Estimates for ideal, clean interfaces

At the estimated r²SCAN+rVV10 level, F-43m AlAs(110) on Pnma LaFeO3(110) shows a work of separation of 1.6 J/m2.
At the estimated r²SCAN+rVV10 level, I4/m Ti5Te4(100) on Pnma Ca2Ge(001) (remark: this method failed a lab check: work of separation) shows a work of separation of 0.7 J/m2.
At the estimated r²SCAN+rVV10 level, silver (111) on Ru2B3 (10-11) shows a work of separation of 2.7 J/m2.
At the estimated r²SCAN+rVV10 level, P4/mbm V3B2(201) on P21/c Ca3WO6(010) (remark: this method failed a lab check: work of separation) shows a work of separation of 2.6 J/m2.
According to estimated r²SCAN+rVV10, copper germanium telluride (010) on SnF3 (100) (remark: this method failed a lab check: work of separation) has a work of separation of 0.3 J/m2.
At the estimated r²SCAN+rVV10 level, thallium indium ditelluride (110) on silver indium sulfide (110) shows a work of separation of 0.9 J/m2.
At the estimated r²SCAN+rVV10 level, cubic boron nitride (110) on KHoS2 (0001) shows a work of separation of 0.3 J/m2.
At the estimated r²SCAN+rVV10 level, tantalum carbide (100) on Ta3Al2C (100) shows a work of separation of 3.5 J/m2.
At the estimated r²SCAN+rVV10 level, cobalt monosilicide (110) on thorium mononitride (110) shows a work of separation of 2.5 J/m2.
According to estimated r²SCAN+rVV10, YPt3 (110) on InGaO3 (11-20) (remark: this method failed a lab check: work of separation) has a work of separation of 2.2 J/m2.
According to estimated r²SCAN+rVV10, tungsten monoboride (112) on VTc (110) has a work of separation of 5.6 J/m2.
According to estimated r²SCAN+rVV10, nickel monosilicide (001) on molybdenum digermanide (101) has a work of separation of 3.3 J/m2.
At the estimated r²SCAN+rVV10 level, ruthenium dioxide (100) on thorium diselenide (100) (remark: this method failed a lab check: work of separation) shows a work of separation of 1.5 J/m2.
According to estimated r²SCAN+rVV10, Co2AlSi2 (11-20) on Co2MnSi (110) has a work of separation of 3.8 J/m2.
According to estimated r²SCAN+rVV10, niobium phosphide (103) on Cs2P3 (100) (remark: this method failed a lab check: work of separation) has a work of separation of 0.7 J/m2.
At the estimated r²SCAN+rVV10 level, Ta2Se (001) on lanthanum dihydride (111) shows a work of separation of 1.2 J/m2.